{"compound": "KZn4AsP2", "space_group": "R-3m", "system": "V_{As}[0] center, μ_As at the As-rich limit", "method": "ML-r2SCAN+rVV10", "defect formation energy [eV]": 2.27}
{"compound": "HoTe", "space_group": "Fm-3m", "system": "V_{Te}[0] center, μ_Te at the Te-rich limit", "method": "ML-r2SCAN+rVV10", "defect formation energy [eV]": 3.53}
{"compound": "Ca2BiYO6", "space_group": "P21/c", "system": "neutral Ca vacancy, Ca-rich", "method": "ML-r2SCAN meta-GGA", "defect formation energy [eV]": 9.80}
{"compound": "Tc5AlIr2", "space_group": "Amm2", "system": "neutral Al vacancy, Al-rich", "method": "ML-r2SCAN meta-GGA", "defect formation energy [eV]": 3.23}
{"compound": "Hf2NH", "space_group": "P-3m1", "system": "V_{N}[0] center, μ_N at the N-rich limit", "method": "ML-r2SCAN meta-GGA", "defect formation energy [eV]": 3.71}
{"compound": "ordered Ti13Ta1.5Nb1.5N16", "space_group": "R3m", "system": "V_{N}[0] center, μ_N at the N-rich limit", "method": "ML-r2SCAN meta-GGA", "defect formation energy [eV]": 0.81}
{"compound": "Sc2Ni2Ge", "space_group": "Immm", "system": "V_{Ge}[0] center, μ_Ge at the Ge-rich limit", "method": "ML-r2SCAN meta-GGA", "defect formation energy [eV]": 2.98}
{"compound": "Cu3MgCo4O12", "space_group": "Im-3", "system": "neutral O vacancy, O-rich", "method": "ML-r2SCAN meta-GGA", "defect formation energy [eV]": 1.66}
{"compound": "SrGaO(BO3)", "space_group": "Ccc2", "system": "neutral O vacancy, O-rich", "method": "ML-HSE06 hybrid DFT", "defect formation energy [eV]": 4.33}
{"compound": "Rb2Mg3Se2S2", "space_group": "Cc", "system": "neutral Mg vacancy, Mg-rich", "method": "ML-r2SCAN+rVV10", "defect formation energy [eV]": 4.93}
{"compound": "Ba3WO6", "space_group": "P21/c", "system": "V_{O}[0] center, μ_O at the O-rich limit", "method": "ML-r2SCAN meta-GGA", "defect formation energy [eV]": 5.77}
{"compound": "AlCoNiW", "space_group": "F-43m", "system": "V_{W}[0] center, μ_W at the W-rich limit", "method": "ML-r2SCAN meta-GGA", "defect formation energy [eV]": 1.03}
{"compound": "BaGe(PO4)2", "space_group": "C2/m", "system": "neutral Ge vacancy, Ge-rich", "method": "ML-r2SCAN meta-GGA", "defect formation energy [eV]": 12.34}
{"compound": "Mn2Si3Al", "space_group": "Cmmm", "system": "V_{Si}[0] center, μ_Si at the Si-rich limit", "method": "ML-r2SCAN meta-GGA", "defect formation energy [eV]": 1.06}
{"compound": "HfTe2O8", "space_group": "P-31c", "system": "V_{O}[0] center, μ_O at the O-rich limit", "method": "ML-r2SCAN+rVV10", "defect formation energy [eV]": 2.26}
{"compound": "LaAuAl", "space_group": "P63/mmc", "system": "neutral Al vacancy, Al-rich", "method": "ML-r2SCAN meta-GGA", "defect formation energy [eV]": 1.26}
{"compound": "Hf2ON", "space_group": "P4/mmm", "system": "V_{N}[0] center, μ_N at the N-rich limit", "method": "ML-r2SCAN meta-GGA", "defect formation energy [eV]": 2.41}
{"compound": "ordered Ba0.5Sr1.5Y2Se3O2", "space_group": "P4/n", "system": "V_{Sr}[0] center, μ_Sr at the Sr-rich limit", "method": "ML-r2SCAN meta-GGA", "defect formation energy [eV]": 6.79}
{"compound": "RuZrP8", "space_group": "P-31c", "system": "V_{Ru}[0] center, μ_Ru at the Ru-rich limit", "method": "ML-r2SCAN meta-GGA", "defect formation energy [eV]": 3.50}
{"compound": "Ta2Ir3Pd3", "space_group": "P4mm", "system": "V_{Ir}[0] center, μ_Ir at the Ir-rich limit", "method": "ML-r2SCAN meta-GGA", "defect formation energy [eV]": 2.24}
{"compound": "Cr2CuMnSe5", "space_group": "Cmc21", "system": "V_{Cr}[0] center, μ_Cr at the Cr-rich limit", "method": "ML-r2SCAN meta-GGA", "defect formation energy [eV]": 2.62}
{"compound": "ordered Ge0.5Si0.5O2", "space_group": "I41/amd", "system": "V_{O}[0] center, μ_O at the O-rich limit", "method": "ML-HSE06 hybrid DFT", "defect formation energy [eV]": 4.45}
{"compound": "Zr8Cr2Cu2As2C7", "space_group": "Pccm", "system": "V_{C}[0] center, μ_C at the C-rich limit", "method": "ML-r2SCAN meta-GGA", "defect formation energy [eV]": 1.50}
{"compound": "K4ZnCuH2S7", "space_group": "C222", "system": "V_{Cu}[0] center, μ_Cu at the Cu-rich limit", "method": "ML-r2SCAN meta-GGA", "defect formation energy [eV]": 1.50}